Approximate values from a learned model for known or invented materials (not calculations):

## PbGeS$_4$ (space group P2$_1$/c)
ML-HSE06 results
predicted band gap: 2.4 eV

## Mg$_3$InN$_3$ (space group P$\bar{3}$1m)
ML-r²SCAN results
mean electron effective mass: 0.17 electron masses

## RaCrF$_4$ (space group I4/mcm)
ML-r²SCAN results
mean electron effective mass: 0.6 electron masses

## HfTiRh$_2$Ag$_3$ (space group P$\bar{6}$m2)
ML-r²SCAN results
predicted band gap: 0.0 eV

## BaWO$_4$ (space group I4$_1$/a)
ML-r²SCAN results
static dielectric constant: 9

## amorphous SiO$_2$–BaO–P$_2$O$_5$ (51.9 mol% SiO$_2$, 37.6 mol% BaO, 10.5 mol% P$_2$O$_5$)
ML-r²SCAN+rVV10 results
remark: a learned potential made the glass
Young's modulus: 48 GPa

## BaMn$_4$O$_9$ (100) (space group P2/c), from the bulk band edges
ML-HSE06 results
ionization potential: 5.2 eV

## Li$_6$Ba$_2$MgO$_6$ (0001) (space group R$\bar{3}$)
ML-r²SCAN results
ionization potential: 3.2 eV